Estimates, from a fitted model

Keep in mind that the ML-estimated fundamental gap of Co<sub>0.25</sub>TiS<sub>1.2</sub>O<sub>0.8</sub> is 0.10 eV.
Typical value at room temperature, ML-estimated atomic volume of Eu<sub>4</sub>GeNi<sub>3</sub>O<sub>15</sub>Sr<sub>4</sub> (P6<sub>3</sub>mc): 13.20 Å³
Br<sub>8</sub>H<sub>5</sub> has an ML-estimated energy gap of 3.4 eV at room temperature.
At room temperature, Re<sub>2</sub>Ti has an ML-estimated melting point T_m of 3074 K.
Inset: Nd4Mg3O9; ML-estimated volume modulus = 130 gigapascals.
The ML-estimated index of refraction of CrHLaNb<sub>6</sub>O<sub>20</sub> lies near 2.38.
At 300 K, C<sub>9</sub>F<sub>6</sub>FeO<sub>2</sub> (P2<sub>1</sub>/c) has an ML-estimated average volume per atom of 13.09 Å³/atom.
In addition, the ML-estimated tensile modulus of C<sub>3</sub>CoWZr is 430 GPa.
Zn<sub>0.44</sub>Mg<sub>0.56</sub>Se's room-temperature ML-estimated thermal conductivity λ is 5.3 W/(m K).
Hint: Na<sub>7</sub>SbSe<sub>9</sub>Sn<sub>2</sub> has an ML-estimated energy gap of 1.90 electron-volts.
Importantly, the ML-estimated enthalpy of formation ΔH_f of ZnInIr2 is -0.34 eV/at..
Recall that the ML-estimated stiffness coefficient C11 of CrAuPd is 200 GPa.
Datasheet — LaN<sub>2</sub>Ni
ML-estimated Debye characteristic temperature ........ 482 K
Summary
Al<sub>4.28</sub>C<sub>0.66</sub>Ga<sub>0.0552</sub>Sn<sub>0.0048</sub> (R-3m)
ML-estimated hardness: 4.26 gigapascals
What's the ML-estimated thermal conductivity k of KAg3Se4? It's 0.014 W/(cm K).
In addition, the ML-estimated ΔH_f of O<sub>6</sub>Si<sub>2</sub>SrZn is -3.01 eV/at..